Approximate values from a learned model

When a neutral Sn vacancy in Zr3RuAl3Sn2 (P-62m) (Sn-rich) is calculated with ML-r2SCAN, the formation energy is 1.70 eV.
We ran ML-r2SCAN on a neutral V_O center in La₂FeSbO₇ (Imma, #74) (O-rich regime) and found that its formation energy is 3.66 eV.